# Surrogate-model predictions for materials that may not exist (not simulated directly)

1. HfTi2Al2 (space group P4/mbm): ML-r²SCAN predicted band gap 0.00 eV
2. barium platinum iridium silicide BaPt₃IrSi (space group Cmcm): ML-r²SCAN predicted band gap 0.00 eV